Learned estimates of DFT results for possibly hypothetical materials

LaCu2(10-11) deposited on magnesium aluminate (110), lattice match 2 by ML-r2SCAN+rVV10 with HSE06 band edges (remark: this method failed a lab check) -> Schottky barrier Φ_n 2.77 eV
I4/m Ti5Te4(100) on R-3 CaSnO3(01-12) by ML-r2SCAN+rVV10 with HSE06 band edges (remark: this method failed a lab check) -> Schottky barrier Φ_n 0.68 eV
copper dialuminide (101) deposited on beryllium diphosphide (110) by ML-r2SCAN+rVV10 with HSE06 band edges (remark: this method failed a lab check) -> Schottky barrier Φ_n 0.76 eV
YCu5(10-10) deposited on aluminum fluoride (10-11) by ML-r2SCAN+rVV10 with HSE06 band edges (remark: this method failed a lab check) -> Schottky barrier Φ_n 2.85 eV
titanium aluminide (110) deposited on iron diselenide (010) by ML-r2SCAN+rVV10 with HSE06 band edges (remark: this method failed a lab check) -> Schottky barrier Φ_n 1.17 eV
MgCu2(100) deposited on lead selenide (100) by ML-r2SCAN+rVV10 with HSE06 band edges (remark: this method failed a lab check) -> Schottky barrier Φ_n -0.24 eV
Fm-3m Pt(111) on P42/mnm GeO2(100) by ML-r2SCAN+rVV10 with HSE06 band edges (remark: this method failed a lab check) -> Schottky barrier Φ_n 0.31 eV
LaZn(110) deposited on silicon carbide (110) (F-43m) by ML-r2SCAN+rVV10 with HSE06 band edges (remark: this method failed a lab check) -> Schottky barrier Φ_n 0.66 eV
tungsten disilicide (001) deposited on zinc tin arsenide (100) by ML-r2SCAN+rVV10 with HSE06 band edges (remark: this method failed a lab check) -> Schottky barrier Φ_n 0.32 eV
lithium(100) deposited on tetragonal lead titanate (100) by ML-r2SCAN+rVV10 with HSE06 band edges (remark: this method failed a lab check) -> Schottky barrier Φ_n 0.14 eV
nickel monoaluminide (110) deposited on V2MoO8(100) by ML-r2SCAN+rVV10 with HSE06 band edges (remark: this method failed a lab check) -> Schottky barrier Φ_n 0.01 eV
P-62m Pd2Si(10-10) on P63/mmc CuScO2(10-10) by ML-r2SCAN+rVV10 with HSE06 band edges (remark: this method failed a lab check) -> Schottky barrier Φ_n 1.78 eV
Fm-3m Al(100) on Pn-3m SiC2N4(100), fit 2 by ML-r2SCAN+rVV10 with HSE06 band edges (remark: this method failed a lab check) -> Schottky barrier Φ_n 2.83 eV
Pmmn Ag3Sn(001) on P3121 Te(10-10) by ML-r2SCAN+rVV10 with HSE06 band edges (remark: this method failed a lab check) -> Schottky barrier Φ_n 0.21 eV
platinum(111) deposited on lithium iodide (110) by ML-r2SCAN+rVV10 with HSE06 band edges (remark: this method failed a lab check) -> Schottky barrier Φ_n 2.93 eV
silver(110) deposited on cubic gallium nitride (110) by ML-r2SCAN+rVV10 with HSE06 band edges (remark: this method failed a lab check) -> Schottky barrier Φ_n 0.99 eV